Estimated by a model fitted to DFT

With ML-r2SCAN+rVV10, we obtain for MgBe$_2$N$_2$ (10$\bar{1}$1) [P$\bar{3}$m1] grown on ZnSe (100) [F$\bar{4}$3m] a work of separation of 0.62 J/m². Calculations on Fm-3m Au(111) on I4/mcm SrS2(112) with ML-r2SCAN+rVV10 (remark: this method failed a lab check: work of separation) yield a work of separation of 1 J/m². With ML-r2SCAN+rVV10, we obtain for Y$_3$TaO$_7$ (100) [C222$_1$] grown on LaAlO$_3$ (11$\bar{2}$0) [R$\bar{3}$c] a work of separation of 1.53 J/m². With ML-r2SCAN+rVV10, we obtain for La$_2$BiO$_2$ (101) [I4/mmm] grown on MoSi$_2$ (101) [I4/mmm] a work of separation of 1.54 J/m². Calculations on Im-3m Ta(110) on R-3 NiTiO3(0001) with ML-r2SCAN+rVV10 (remark: this method failed a lab check: work of separation) yield a work of separation of 2.53 J/m². Calculations on ScPt$_3$ (100) [Pm$\bar{3}$m] grown on Mo$_2$B (001) [I4/mcm] with ML-r2SCAN+rVV10 yield a work of separation of 5.59 J/m². Calculations on FeAl$_3$Si$_2$ (110) [Pbcn] grown on GaF$_3$ (0001) [R$\bar{3}$c] with ML-r2SCAN+rVV10 (remark: this method failed a lab check: work of separation) yield a work of separation of 2.26 J/m². Calculations on V$_3$Ge (100) [Pm$\bar{3}$n] grown on SiO$_2$ (001) [P4$_1$2$_1$2] with ML-r2SCAN+rVV10 (remark: this method failed a lab check: work of separation) yield a work of separation of 3.19 J/m². Calculations on CdSiAs$_2$ (101) [I$\bar{4}$2d] grown on AlAs (110) [F$\bar{4}$3m] with ML-r2SCAN+rVV10 yield a work of separation of 0.75 J/m². Calculations on ZrO$_2$ (111) [Fm$\bar{3}$m] grown on LuVO$_4$ (100) [I4$_1$/amd] with ML-r2SCAN+rVV10 yield a work of separation of 1.27 J/m². With ML-r2SCAN+rVV10, we obtain for TaN (10$\bar{1}$0) [P$\bar{6}$m2] grown on AgGaSe$_2$ (103) [I$\bar{4}$2d] (remark: this method failed a lab check: work of separation) a work of separation of 0.57 J/m². With ML-r2SCAN+rVV10, we obtain for C (111) (diamond type) with a Ce (111) overlayer (remark: this method failed its lab check) a work of separation of 2.15 J/m². Calculations on Pnma Pt2Ge3(201) on Pm-3m FeNi3(100) with ML-r2SCAN+rVV10 yield a work of separation of 3.63 J/m². Calculations on ZrS$_3$ (001) [P2$_1$/m] grown on Ca$_2$Al$_2$O$_5$ (010) [Ima2] with ML-r2SCAN+rVV10 yield a work of separation of 0.38 J/m². With ML-r2SCAN+rVV10, we obtain for Mo-terminated CuAl2-structured Mo$_2$B (001) with a Ce (111) overlayer (remark: this method has passed no lab check, and failed one on pairs that react) a work of separation of 3.69 J/m². Calculations on As (0001) [R$\bar{3}$m] grown on PdCoO$_2$ (0001) [R$\bar{3}$m] with ML-r2SCAN+rVV10 yield a work of separation of 2.89 J/m².